Learned estimates of DFT results for known or invented materials (not calculations)

* Tb3CuSiSe7 (space group P63), Fe on Tb's site: ML-DD-RSH-CAM (remark: further charges may be stable; 4f levels left out) transition level above valence band (0/-1) 0.68 eV
* HfZn2Ge2 (space group I4/mmm): ML-DFT-r2SCAN plasma frequency 4.65 eV